Machine-learning estimates, not calculations

GaAs, Hf(Ga)-Re(Ga) complex / surrogate HSE06 (remark: shallow levels aren't counted) / transition level below conduction band (+1/0) 0.35 eV
monoclinic HfO2 (P21/c), La on Hf's site next to interstitial Fe / ML-estimated HSE06 (remark: shallow levels aren't counted) / transition level above valence band (+1/0) 2.61 eV
wurtzite BeO, Li(Be)-K(i) complex / ML-predicted HSE06 / binding energy (positive if they attract) (Li_Be(-1) + K_i(+1) → Li_Be–K_i(0)) 0.96 eV
4H-SiC, Ge(C)-Si(C) complex / ML-HSE06 (remark: shallow levels aren't counted) / transition level below conduction band (+2/+1) 2.49 eV
monoclinic ZrO2 (No. 14), F(O)-Be(i) complex / estimated HSE06 / binding energy (positive if they attract) (Fermi level at mid-gap) -0.36 eV
diamond-cubic Ge (Fd-3m), Hf on Ge's site next to interstitial F / ML-predicted HSE06 / binding energy (positive if they attract) (Fermi level at the conduction band's bottom) 0.59 eV
wurtzite GaN (P63mc), I on N's site next to interstitial N / surrogate HSE06 / binding energy (positive if they attract) (I_N(+2) + N_i(0) → I_N–N_i(+2)) -0.71 eV